Neither calculated nor measured, every value below is a machine-learned model's estimate of what the named method would find. Some random noise has been added.

Within surrogate r²SCAN, the film-substrate work of separation (including relaxation, with the impurity remaining on the surface where it is more stable) for Tl(0001)/TaC(001) (rock salt structure) with F at a coverage of 1/3 ML between film and substrate (remark: not checked against measurements) comes to 0.49 J/m^2.
Note that the surrogate HSE06 binding energy Eb (> 0 is attractive) for neutral defects for Mg on Hf's site next to interstitial N in HfZrO4 (Pc, an ordered alloy) is 1.9 eV.
System: a chlorine–copper defect pair (Cl_Te–Cu_Cd) in zinc blende CdTe; functional: surrogate HSE06; binding energy (positive if they attract) (between neutral defects): about 1.4 eV.
The value we adopt for the surrogate HSE06 complex binding energy for neutral defects (positive if bound) of the Ti$_{\mathrm{i}}$–V$_{\mathrm{O}}$ pair in cuprite red copper oxide is 0.4 eV.
Within the surrogate HSE06 approximation, the pairing energy (isolated defects minus complex) for neutral defects for a hafnium–magnesium defect pair (Hf_Si–Mg_Si) in diamond cubic Si takes the value 1.6 eV.
With exchange and correlation described by surrogate r2SCAN+rVV10, the work of separation for Rh(001) in contact with B-terminated NbB<sub>2</sub>(0001) (aluminium diboride structure) across an interface containing Cr impurities at 6.0e14 cm⁻² (remark: this method has passed no lab check, and failed one on pairs that react) is 4.21 J/m^2.
For a system consisting of interstitial Pt at an interface site in the Cd/Ge(001) stack (remark: an idealized interface), the surrogate r²SCAN segregation energy per dopant atom is about -1.8 eV.
We consider the (Ti_i + Ta_i) complex in 2H-MoS2, for which the surrogate HSE06 E_bind (neutral defects, positive means attraction) is 0.61 eV.
For the Cd(0001)/NiGe(111) (MnP structure) interface after the addition of 0.55 ML of O (remark: this method has passed no lab check, and failed one on pairs that react), the relaxed work of separation expected from surrogate r2SCAN+rVV10 is 1.4 J/m^2.
Our surrogate HSE06 estimate of the complex binding energy (neutral defects, energy released on pairing) for the N-N pair (Nᵢ–Nᵢ) in Ge is 1.8 eV.
What does surrogate r2SCAN+rVV10 give for the relaxed work of separation (impurity left on the energetically preferred surface) of RuSi(110) (caesium chloride structure) coated with In(101), with C at 3.7 atoms per nm² at the boundary (remark: this method has passed no lab check, and failed one on pairs that react)? about 1.22 J/m^2.
Our surrogate r²SCAN estimate of the interfacial segregation energy (energy at the preferred interface site, taking the semiconductor interior as zero) for the Mo interstitial at an interface site in the V<sub>3</sub>Rh/Ge(111) stack (remark: an idealized interface) is -3.7 eV.
Here the binding energy (positive if they attract) (between neutral defects) for a zirconium interstitial neighboring an aluminum interstitial (Zr_i–Al_i) in zinc-blende Si0.5Ge0.5 (F-43m, no. 216, atomically ordered alloy) is given by surrogate HSE06 as 1.7 eV.
System: the Sc(B)–Li(i) pair in cubic BAs (No. 216); functional: surrogate HSE06; pair binding energy (neutral defects, > 0 is attractive): 1.4 eV.
For one Zn atom in an interstitial position at the Y/Si(110) interface (remark: an idealized interface), the surrogate r²SCAN solute segregation energy (energy with the dopant at its preferred interface site less that with it in the semiconductor) is -3.19 eV.
Next is one vanadium atom in an interstitial position at the interface of Ge(110) with an overlayer of CuGa<sub>2</sub> (relaxed from COD 1524302) (remark: an idealized interface), where surrogate r²SCAN puts the solute segregation energy (energy with the dopant at its preferred interface site less that with it in the semiconductor) at -3.0 eV.
